{"compound": "BaY2ZnS5", "space_group": "No. 140", "method": "ML-r²SCAN", "high-frequency dielectric constant": 6.32}
{"compound": "Na3TcO4", "space_group": "No. 13", "method": "ML-r²SCAN", "high-frequency dielectric constant ε∞ (r2SCAN)": 4.89}
{"compound": "NaReF6", "space_group": "No. 132", "method": "ML-r2SCAN and HSE06", "high-frequency dielectric constant": 2.06}
{"compound": "Na3Mn(CO3)(NbO4)", "space_group": "P2/m", "method": "ML-HSE06", "high-frequency dielectric constant": 2.95}
{"compound": "K2PuO2Cl4", "space_group": "C2/m", "method": "ML-r2SCAN+rVV10 and HSE06", "high-frequency dielectric constant": 2.78}
{"compound": "RbGdTe2", "space_group": "No. 166", "method": "ML-r2SCAN+rVV10 and PBEsol", "high-frequency dielectric constant": 6.76}
{"compound": "FrMgH3", "space_group": "No. 51", "method": "ML-r²SCAN", "high-frequency dielectric constant": 3.45}
{"compound": "PaPuO6", "space_group": "No. 87", "method": "ML-HSE06", "high-frequency dielectric constant": 4.67}
{"compound": "MgBi2S4", "space_group": "No. 74", "method": "ML-r²SCAN", "high-frequency dielectric constant ε∞ (r2SCAN)": 9.5}
{"compound": "Pb2(C2O4)Cl2", "space_group": "No. 12", "method": "ML-HSE06", "high-frequency dielectric constant": 4.01}
{"compound": "Li2HgGeTe2S2", "space_group": "No. 42", "method": "ML-HSE06", "high-frequency dielectric constant": 6.64}
{"compound": "CdBeO2", "space_group": "No. 31", "method": "ML-r2SCAN and r2SCAN+rVV10", "high-frequency dielectric constant": 4.28}
{"compound": "LiCa2ReN4", "space_group": "P21/m", "method": "ML-r²SCAN", "high-frequency dielectric constant": 5.05}
{"compound": "MnAl2CoO5", "space_group": "No. 2", "method": "ML-r2SCAN+U and HSE06", "high-frequency dielectric constant": 3.67}
{"compound": "LiNaAl2Te4", "space_group": "No. 82", "method": "ML-r²SCAN", "high-frequency dielectric constant ε∞ (r2SCAN)": 5.32}
{"compound": "SnHAsO3", "space_group": "No. 9", "method": "ML-HSE06", "high-frequency dielectric constant": 3.82}
{"compound": "KClOF4", "space_group": "No. 62", "method": "ML-HSE06", "high-frequency dielectric constant": 2.07}
{"compound": "Hf3SnO8", "space_group": "No. 121", "method": "ML-r²SCAN", "high-frequency dielectric constant ε∞ (r2SCAN)": 4.67}
{"compound": "SrBa(S2)2", "space_group": "No. 12", "method": "ML-r²SCAN", "high-frequency dielectric constant ε∞ (r2SCAN)": 4.76}
{"compound": "Rb4Ba4Br9Cl3", "space_group": "No. 19", "method": "ML-r²SCAN", "high-frequency dielectric constant": 2.76}
{"compound": "Ho2Zn6Sb6S21O3", "space_group": "No. 74", "method": "ML-r²SCAN", "high-frequency dielectric constant ε∞ (r2SCAN)": 7.43}
{"compound": "KBaZr2Ta5TiO20", "space_group": "No. 81", "method": "ML-r²SCAN", "high-frequency dielectric constant ε∞ (r2SCAN)": 4.57}
{"compound": "Si3Bi2O9", "space_group": "No. 217", "method": "ML-r²SCAN", "high-frequency dielectric constant ε∞ (r2SCAN)": 3.30}